{"formula": "Ni2Ge/AlN (10-10) interface", "xc": "ML-DFT-r2SCAN", "energy per unit interface area [J/m^2]": 2.22}
{"formula": "RaSc2O4", "sg": "C2/m", "case": "O vacancy, in the growth that favours it most", "xc": "ML-r2SCAN+rVV10 with HSE06 band edges", "remark": "further charges may be stable", "formation energy for EF in the middle of the band gap [eV]": -1.32}
{"formula": "Pd(CO3)2", "sg": "P21/c", "case": "Pd migration by the vacancy mechanism, charge: 2, path: the easiest", "xc": "ML-r2SCAN+rVV10 on a learned potential's paths", "diffusion barrier [eV]": 2.25}
{"formula": "interface of Al0.125Ga0.875As0.375Sb0.625 with ZnS1−xSex (x = 0.9375) on a (001) Si0.25Ge0.75 substrate", "xc": "ML-HSE06 + spin-orbit coupling", "remark": "this method failed a lab check", "valence band lineup (Al0.125Ga0.875As0.375Sb0.625 measured from ZnS0.0625Se0.9375) [eV]": 1.70}
{"formula": "Mo2Te3(110) surface", "sg": "Cmcm", "xc": "ML-DFT-r2SCAN", "WF [eV]": 4.74}
{"formula": "Fddd TiGe2(111) on R-3c AlF3(0001)", "xc": "ML-r2SCAN+rVV10 with HSE06 band edges", "remark": "this method failed a lab check", "Ec − EF at the interface [eV]": 3.34}
{"formula": "non-crystalline Nb2O5–SiO2–SrO (57.5 mol% Nb2O5, 33.1 mol% SiO2, 9.4 mol% SrO)", "xc": "ML-DFT-r2SCAN", "remark": "a learned potential made the glass", "low-frequency dielectric constant": 16.5}
{"formula": "Tb(SH)S", "sg": "P2_1/m", "xc": "ML-DD-r2SCANH with spin-orbit coupling", "remark": "4f levels left out", "predicted band-gap energy [eV]": 3.58}